Surrogate-model predictions

Q: What does estimated r2SCAN+rVV10 give for P63/mmc ZrNi3(10-10) on top of P63mc ZnO(10-10) (remark: this method failed a lab check: work of separation)?
A: The interfacial work of separation is 2.9 J/m².

Q: What does estimated r2SCAN+rVV10 give for I4/mcm Mo5Si3(100) on top of Fm-3m TbN(100) (remark: this method failed a lab check: work of separation)?
A: The interfacial work of separation is 2.8 J/m².

Task: estimate the estimated r2SCAN+rVV10 result for P-6m2 MoC(11-20) on top of R-3m As(0001).
Answer: interfacial work of separation 1.7 J/m²

Q: What does estimated r2SCAN+rVV10 give for C2/m NiPS3(001) on top of P63/mmc K3Sb(0001)?
A: The interfacial work of separation is 0.6 J/m².

Q: What does estimated r2SCAN+rVV10 give for I41/amd Sn(110) on top of Pm-3m MgAg(111)?
A: The interfacial work of separation is 1.7 J/m².

Task: estimate the estimated r2SCAN+rVV10 result for Fm-3m Li2O(111) on Fd-3m Ge(110).
Answer: interfacial work of separation 0.4 J/m²

Task: estimate the estimated r2SCAN+rVV10 result for fluorite-type BaF2(110) with a Zn(0001) overlayer (remark: this method failed a lab check: a work of adhesion's change between two substrates).
Answer: interfacial work of separation 0.4 J/m²

Task: estimate the estimated r2SCAN+rVV10 result for P63/mmc Os(0001) on C2/m TaSb2(10-1).
Answer: interfacial work of separation 2.5 J/m²

Q: What does estimated r2SCAN+rVV10 give for P-6m2 WN(10-12) on top of Pm-3m NdZn(100)?
A: The interfacial work of separation is 3.8 J/m².

Task: estimate the estimated r2SCAN+rVV10 result for P42/m PdS(101) on top of Fm-3m SnTe(110).
Answer: interfacial work of separation 1.1 J/m²

Q: What does estimated r2SCAN+rVV10 give for P-3m1 Ta2C(0001) on top of I4/mmm BaO2(001) (remark: this method failed a lab check: work of separation)?
A: The interfacial work of separation is 5.9 J/m².

Q: What does estimated r2SCAN+rVV10 give for P4/nmm HfSiS(001) on top of P63/mmc TiSe(10-10)?
A: The interfacial work of separation is 0.8 J/m².

Q: What does estimated r2SCAN+rVV10 give for Pm-3m RuAl(100) on top of I-42m Ag2BaGeS4(001) (remark: this method failed a lab check: work of separation)?
A: The interfacial work of separation is 2.9 J/m².

Q: What does estimated r2SCAN+rVV10 give for Fm-3m InTe(111) on top of P63/mmc Pt2B(0001)?
A: The interfacial work of separation is 2.3 J/m².

Task: estimate the estimated r2SCAN+rVV10 result for Ccce AuSn4(010) on top of R-3m Ba2PCl(10-14) (remark: this method failed a lab check: work of separation).
Answer: interfacial work of separation 0.9 J/m²

Q: What does estimated r2SCAN+rVV10 give for I4/mmm TiGa3(001) on top of Fd-3m MgIn2S4(100) (remark: this method failed a lab check: work of separation)?
A: The interfacial work of separation is 1.6 J/m².

Task: estimate the estimated r2SCAN+rVV10 result for Pm-3m HfIr3(100) on P63/mmc Be(0001).
Answer: interfacial work of separation 5.4 J/m²

Task: estimate the estimated r2SCAN+rVV10 result for R-3m Ba2NF(10-14) on top of Fm-3m LiH(100).
Answer: interfacial work of separation 0.5 J/m²

Q: What does estimated r2SCAN+rVV10 give for Pm-3m TiTc(110) on top of P42/mnm MoO2(100)?
A: The interfacial work of separation is 3.5 J/m².

Q: What does estimated r2SCAN+rVV10 give for P3121 Te(10-10) on top of R-3m GaGeTe(0001)?
A: The interfacial work of separation is 0.2 J/m².

Q: What does estimated r2SCAN+rVV10 give for P-6m2 NbN(10-10) on top of Fm-3m PtSn2(110)?
A: The interfacial work of separation is 1.1 J/m².

Q: What does estimated r2SCAN+rVV10 give for P63/mmc Zr(10-10) on Fm-3m CaF2(111) (remark: this method failed a lab check: work of separation)?
A: The interfacial work of separation is 1 J/m².

Q: What does estimated r2SCAN+rVV10 give for Cmmm Ta5B6(010) on top of P42/mnm MgF2(100) (remark: this method failed a lab check: work of separation)?
A: The interfacial work of separation is 0.5 J/m².

Q: What does estimated r2SCAN+rVV10 give for I4/mmm TiAl3(101) on top of F-43m GaSb(110) (remark: this method failed a lab check: work of separation)?
A: The interfacial work of separation is 2 J/m².